# Machine-learning estimates

Zr₂AlN MAX phase, neutral V(Al) center, in the aluminum-rich limit by ML-DFT-r2SCAN -> defect formation enthalpy ΔHf 3.14 eV
Cu4ORe2 (P222) by ML-r2SCAN+rVV10 -> estimated electronic band gap 0.00 eV
Co5In2B4 (Pbcm) by ML-DFT-r2SCAN -> ħω_p 2.20 eV
triclinic Cs₂Ca₂NpAsPSe₁₀ (P-1, no. 2) by ML-r2SCAN+rVV10 -> mh 6.6 m_0
Si₀.₈₄La₀.₀₉Y₀.₀₇O₀.₉₈N₀.₆₃ glass by ML-DFT-HSE06 (remark: a learned potential made the glass) -> estimated Eg (with band tails) 4.43 eV
Sn(100) on GeO2(110) (rutile structure) by ML-r2SCAN+rVV10 with HSE06 band edges -> n-type Schottky barrier 0.53 eV
tetragonal Ni₅CuP₄ (I-4m2, no. 119) by ML-DFT-r2SCAN -> ħω_p 4.64 eV
monoclinic RbGdAl₂S₇ (C2/c, no. 15) by ML-r2SCAN, quasi-harmonic to first order -> mean linear thermal expansion coefficient at 300 K from r2SCAN 16.8 10⁻⁶/K
rhombohedral Ra₄Ta₂WO₁₂ (R3m, no. 160) by ML-DFT-HSE06 -> optical dielectric constant 4.24
Pd(111)/baddeleyite-structured HfO₂(−111) by ML-r2SCAN+rVV10 with HSE06 band edges -> n-type Schottky barrier 2.62 eV
triclinic Cs₄FeW₃F₂₂ (P-1, no. 2) by ML-r2SCAN+rVV10 -> bulk modulus 20.7 GPa
CeMnON (Pmc21) by ML-DFT-HSE06 -> optical dielectric constant 8.7
Se₅₉Te₂₀Sb₁₁Ga₁₀ glass by ML-DFT-HSE06 (remark: a learned potential made the glass) -> estimated band gap excluding tail states 1.46 eV
Ba4Nb2O9 (P63/m), N on O's site by ML-r2SCAN with HSE06 band edges (remark: further charges may be stable) -> (0/+) thermodynamic transition level above the valence band edge 1.75 eV
triclinic ordered MgGa₂S₀.₁₂₅Te₁.₈₇₅Se₂ (P1, no. 1) by ML-HSEsol -> estimated electronic band gap 2.25 eV
triclinic Mg₃NbO₅ (P-1, no. 2) by ML-DFT-r2SCAN -> electron effective mass m* 3.7 m_0
P42/mnm MgH2(101) on I4/mcm CoSn2(110) by ML-r2SCAN+rVV10 (remark: this method failed a lab check) -> ideal work of separation 0.84 J/m²
Ir(111)/Sc₂Si₂O₇(110) by ML-r2SCAN+rVV10 (remark: this method failed a lab check) -> ideal work of separation 0.99 J/m²
triclinic Cu₃Fe₄V₆O₂₄ (P1, no. 1) by ML-r2SCAN+U (remark: without LO-TO splitting) -> ω_max(Γ) 965 cm-1
orthorhombic BaAgTaO₄ (Cmcm, no. 63) by ML-r2SCAN+rVV10 (remark: without LO-TO splitting) -> ω_max(Γ) 859 cm-1
Ga₀.₂₅In₀.₇₅As/In₀.₆₂₅Al₀.₃₇₅As₀.₈₇₅P₀.₁₂₅ heterostructure on InAs(001) by ML-HSE06+SOC (remark: this method failed a lab check) -> Ev(In₀.₇₅Ga₀.₂₅As) - Ev(In₀.₆₂₅Al₀.₃₇₅As₀.₈₇₅P₀.₁₂₅) 0.16 eV
ZrTe₂(0001) (P-3m1)/AlN(10-10) (P6₃mc) contact, fit 2 by ML-r2SCAN+rVV10 with HSE06 band edges (remark: this method failed a lab check) -> n-type Schottky barrier 3.87 eV
tetragonal ordered GeSe₁.₅S₀.₅ (I4₁/acd, no. 142) by ML-r2SCAN+rVV10 and PBEsol+U -> low-frequency dielectric constant 7.8
monoclinic YGa₇N₈ (Cm, no. 8) by ML-DFT-r2SCAN -> formation energy from the elements -0.71 eV/atom
trigonal BaSnV₂O₈ (P-3m1, no. 164), (0001)-oriented surface, from the bulk band edges by ML-DFT-r2SCAN -> E_vac − E_VBM 5.69 eV
Cu5Zr2MgN8 (C2/m) by ML-DFT-PBEsol -> estimated electronic band gap 0.00 eV
Ti2Rh3Cd (P4/mmm), (001) surface by ML-DFT-r2SCAN -> workfunction 3.63 eV
crystalline HfNb–Al₂O₃ interface, with 2 O/nm² at the interface by ML-DFT-r2SCAN (remark: a learned potential made the glass; this method failed a lab check) -> effective work function (EWF) 3.71 eV
Te₄₆Ge₄₂S₁₂ glass by ML-r2SCAN with HSE06's shift (remark: a learned potential made the glass; this method failed a lab check) -> estimated optical gap E_opt from Tauc extrapolation 0.47 eV
Se₆₉Ge₁₅Sb₁₀As₆ glass by ML-r2SCAN+D3 (remark: a learned potential made the glass) -> formation energy per atom -0.12 eV/atom
orthorhombic KC₂N₂I₃ (Pmmn, no. 59) by ML-r2SCAN+rVV10 -> electron effective mass m* 1.58 m_0
tetragonal Cs₇Er₇TiB₂O₁₉ (P4₂nm, no. 102) by ML-DFT-HSE06 -> optical dielectric constant 3.30